At the ML-r²SCAN and r²SCAN+rVV10 level, trigonal Sr2CdS3 [No. 164] shows an ε_inf of 5.1.

According to ML-DFT-r2SCAN, a-Fe77P15C8 (remark: a learned potential made the glass; the modulus is about 15% above a fully relaxed glass's) has a Young's modulus (Y) of 153 GPa.

According to ML-DFT-r2SCAN, rhombohedral Tb2PbTe [No. 166] has a shear modulus of 33 GPa.

At the ML-DFT-r2SCAN level, the (10-10) surface of hexagonal ThZrBi [No. 189] shows a work function φ of 3.5 eV.